Approximate values from a learned model for real and hypothetical materials

Within ML-r²SCAN+rVV10 with HSE06 band edges, Fe(110) on MgTiO3(0001) (ilmenite structure) is found to have an electron Schottky barrier of 1.0 eV.
AgMg(110) on LiNbO3(11−20) (lithium niobate structure) was studied in ML-r²SCAN+rVV10 with HSE06 band edges, where its electron Schottky barrier equals 0.6 eV.
Within ML-r²SCAN+rVV10 with HSE06 band edges, Tl(0001) on BeAl2O4(101) (olivine structure) is found to have an electron Schottky barrier of 4.3 eV.
Pd(111) in contact with SnO2(100) (rutile type) was studied in ML-r²SCAN+rVV10 with HSE06 band edges, where its electron Schottky barrier equals 0.1 eV.
Within ML-r²SCAN+rVV10 with HSE06 band edges, Zn(0001) on AlF3(11−20) (rhombohedral trifluoride structure) is found to have an electron Schottky barrier of 1.3 eV.
Mg(0001) in contact with TiO2(110) (brookite structure) was studied in ML-r²SCAN+rVV10 with HSE06 band edges, where its electron Schottky barrier equals 0.2 eV.
In(101) in contact with BaO-ended BaTiO3(001) (cubic perovskite type) was studied in ML-r²SCAN+rVV10 with HSE06 band edges, where its electron Schottky barrier equals 0.8 eV.
TiAl(101) on KBr(110) (rock salt structure) was studied in ML-r²SCAN+rVV10 with HSE06 band edges, where its electron Schottky barrier equals 1.4 eV.
Within ML-r²SCAN+rVV10 with HSE06 band edges, Au(001) in contact with LaInO3(010) (orthorhombic perovskite type) is found to have an electron Schottky barrier of 2.6 eV.
Pt(001) on Li2O(110) (antifluorite structure) was studied in ML-r²SCAN+rVV10 with HSE06 band edges, where its electron Schottky barrier equals 4.0 eV.
Within ML-r²SCAN+rVV10 with HSE06 band edges, Pb(001) in contact with AlF3(10−10) (rhombohedral trifluoride type) is found to have an electron Schottky barrier of 1.7 eV.
Within ML-r²SCAN+rVV10 with HSE06 band edges, Ir(111) in contact with HfGeO4(112) (scheelite type) is found to have an electron Schottky barrier of 3.1 eV.
Within ML-r²SCAN+rVV10 with HSE06 band edges, Bi(0001) in contact with Ta2O5(111) (B-type pentoxide type) is found to have an electron Schottky barrier of 1.1 eV.
Within ML-r²SCAN+rVV10 with HSE06 band edges, In(101) in contact with V2O5(001) (shcherbinaite type) is found to have an electron Schottky barrier of 0.5 eV.
Within ML-r²SCAN+rVV10 with HSE06 band edges, TiN(001) in contact with NaCl(001) (rock salt type) is found to have an electron Schottky barrier of 1.7 eV.
Within ML-r²SCAN+rVV10 with HSE06 band edges, Pd(111) on Sn-ended CaSnO3(010) (orthorhombic perovskite structure) is found to have an electron Schottky barrier of 1.9 eV.
Within ML-r²SCAN+rVV10 with HSE06 band edges, Cu(111) on KBr(110) (rock salt structure) is found to have an electron Schottky barrier of 2.3 eV.
Within ML-r²SCAN+rVV10 with HSE06 band edges, Cd(0001) on Sr-ended SrHfO3(010) (orthorhombic perovskite structure) is found to have an electron Schottky barrier of 2.7 eV.
Sn(100) in contact with MgTiO3(10−14) (ilmenite type) was studied in ML-r²SCAN+rVV10 with HSE06 band edges, where its electron Schottky barrier equals 1.0 eV.
Within ML-r²SCAN+rVV10 with HSE06 band edges, Fe(110) in contact with LaScO3(001) (orthorhombic perovskite type) is found to have an electron Schottky barrier of 1.9 eV.
Within ML-r²SCAN+rVV10 with HSE06 band edges, Ca(001) in contact with SiO2(001) (α-cristobalite structure) is found to have an electron Schottky barrier of 2.1 eV.
Within ML-r²SCAN+rVV10 with HSE06 band edges, Mo(110) on SiC(10−10) (4H structure) is found to have an electron Schottky barrier of 1.6 eV.
Within ML-r²SCAN+rVV10 with HSE06 band edges, Cu(111) in contact with ZnAl2O4(001) (spinel type) is found to have an electron Schottky barrier of 2.6 eV.
Within ML-r²SCAN+rVV10 with HSE06 band edges, Zr(0001) in contact with ZrO2(111) (baddeleyite structure) is found to have an electron Schottky barrier of 0.9 eV.
Within ML-r²SCAN+rVV10 with HSE06 band edges, Ga(010) in contact with BN(0001) (layered boron nitride structure) is found to have an electron Schottky barrier of 3.5 eV.
Cu(001) on TiO2(001) (anatase structure) was studied in ML-r²SCAN+rVV10 with HSE06 band edges, where its electron Schottky barrier equals 0.2 eV.
Within ML-r²SCAN+rVV10 with HSE06 band edges, Cr(110) in contact with LaInO3(010) (orthorhombic perovskite type) is found to have an electron Schottky barrier of 1.0 eV.
Within ML-r²SCAN+rVV10 with HSE06 band edges, TiN(001) in contact with KMgF3(110) (cubic perovskite type) is found to have an electron Schottky barrier of 2.0 eV.
Within ML-r²SCAN+rVV10 with HSE06 band edges, CuZn(110) in contact with CdF2(110) (fluorite type) is found to have an electron Schottky barrier of 0.5 eV.
Within ML-r²SCAN+rVV10 with HSE06 band edges, Pt3Sn(111) in contact with Sr-ended SrZrO3(101) (orthorhombic perovskite type) is found to have an electron Schottky barrier of 2.3 eV.
Ir(001) in contact with YPO4(100) (zircon type) was studied in ML-r²SCAN+rVV10 with HSE06 band edges, where its electron Schottky barrier equals 4.3 eV.
Within ML-r²SCAN+rVV10 with HSE06 band edges, NiAl(110) in contact with Y2SiO5(001) (X2 oxyorthosilicate type) is found to have an electron Schottky barrier of 3.0 eV.